These calculated values have been blurred a little, so none is exact.

Going by approximate hybrid DFT (HSE06), the metastable (-1/0) acceptor level below the conduction band for P on Si's site next to P on Si's site in ZrSiO4 (I41/amd) should be 1.13 eV.
The table lists the approximate hybrid DFT (HSE06) metastable (-1/0) acceptor level below the conduction band for an Y-for-Zr substitution neighboring a Sc-for-Zr substitution in m-ZrO₂ (remark: the host may rearrange around Sc_Zr–Y_Zr(0)) as 3.66 eV.
The short answer is that the approximate hybrid DFT (HSE06) metastable (-2/-1) double acceptor level below the conduction band for a Sc-for-Hf substitution neighboring a La-for-Zr substitution in ordered Hf₀.₅Zr₀.₅O₂ (No. 7, ordered alloy) is 4.44 eV.
Our approximate hybrid DFT (HSE06) estimate of the metastable (0/+1) donor level below the conduction band for an interstitial H atom neighboring a S-for-O substitution in alpha-quartz SiO₂ is about 2.24 eV.
Result for a Sr-for-Hf substitution in ordered Hf₀.₅Zr₀.₅O₂ (No. 7, ordered alloy), approximate hybrid DFT (HSE06) level, metastable (-1/0) acceptor level below the conduction band: 4.23 eV.
The table lists the approximate hybrid DFT (HSE06) metastable (-2/-1) double acceptor level below the conduction band for an interstitial H atom neighboring a vacancy on the Al sublattice in rhombohedral LaAlO₃ (No. 167) as 4.18 eV.
With exchange and correlation described by approximate hybrid DFT (HSE06), the metastable (-1/0) acceptor level below the conduction band for a vacancy on the O sublattice neighboring a Zn-for-Ga substitution in β-Ga₂O₃ is about 0.8 eV.
In approximate hybrid DFT (HSE06), the metastable (-1/0) acceptor level below the conduction band associated with Nb on Zr's site next to Sr on Zr's site in monoclinic ZrO2 (P21/c) is about 4.6 eV.
Using approximate hybrid DFT (HSE06), we find that the metastable (+2/+3) triple donor level below the conduction band for a S-for-O substitution in β-Ga₂O₃ is about 3.3 eV.
For a vacancy on the O sublattice neighboring a S-for-O substitution in monoclinic HfO₂ (remark: a level of S_O–v_O may be missing), approximate hybrid DFT (HSE06) gives the metastable (+2/+3) triple donor level below the conduction band as about 4.9 eV.
